Q: What does ML-r2SCAN+rVV10 give for 1L InSe in contact with ZrN (100)?
A: The W_ad (unrelaxed) is 1.70 J m-2.